Learned estimates of DFT results for possibly hypothetical materials (not calculations).

* I4/mcm Ba3TiS5(001) on Fm-3m SnTe(100): ML-r²SCAN+rVV10 (remark: this method failed a lab check) interface separation energy 0.6 J/m²
* LuNi₅Sn in No. 62, neutral Ni vacancy defect (VNi), under nickel-rich conditions: ML-DFT (r2SCAN) E_f 0.7 eV
* Ni₀.₅₆Co₀.₂₉Nb₀.₀₆Si₀.₀₉ amorphous alloy: ML-DFT (r2SCAN) (remark: a learned potential made the glass; the modulus is about 15% above a fully relaxed glass's) Young modulus 141 GPa
* BaHfP₂ in No. 129, P vacancy defect (VP): ML-r²SCAN with HSE06 band edges (remark: further charges may be stable) (+/0) CTL above the VBM 0.9 eV
* Nb (110)/cubic perovskite-structured KTaO₃ (110) stack: ML-r²SCAN+rVV10 (remark: this method failed a lab check) work of interfacial separation per unit area 1.9 J/m²
* Cl₇Fe₂Fr in No. 41: ML-hybrid DFT (HSE06) estimated band-gap energy 3.4 eV
* F₈Li₂₀P₃S₁₆Sb in No. 1: ML-HSEsol estimated band-gap energy 3.1 eV
* BN₃Zn₃ in No. 194, vacancy-mediated Zn self-diffusion, ion charge: 2, path: the easiest: ML-HSE06 on a learned potential's paths migration barrier Em 0.8 eV
* F₆InNi₂ in No. 14: ML-DFT (r2SCAN) bulk modulus K 73 GPa
* Cl₆F₆PtSb₂ in No. 2: ML-r²SCAN and r²SCAN+rVV10 εs 4.7
* LaInO3 in P63cm, Zr on La's site, in the growth that favours it most: ML-r²SCAN with HSE06 band edges (remark: further charges may be stable) energy of defect formation with the Fermi level at the gap centre -0.1 eV
* monoclinic As₂Te₃ (100)/orthorhombic TaVO₅ (010) heterointerface: ML-r²SCAN+rVV10 with HSE06 band edges VBM of As₂Te₃ relative to TaVO₅ 3.3 eV
* RhRuTaTi in No. 216: ML-DFT (r2SCAN) bare plasma frequency ωpl 4.9 eV
* PbTiO₃/LaAlₓY₁₋ₓO₃ (x = 0.5) heterojunction on CaTiO₃(001): an ML model of a dielectric-dependent hybrid with spin–orbit coupling (remark: this method failed a lab check) VBM of PbTiO₃ relative to LaAl₀.₅Y₀.₅O₃ 1.3 eV
* Zr4Sb2O11 in C2/c, (130) surface, from the bulk band edges: ML-hybrid DFT (HSE06) E_vac − E_VBM 6.6 eV
* GaSn₅SrTa in No. 8: ML-DFT (r2SCAN) estimated band-gap energy 0.0 eV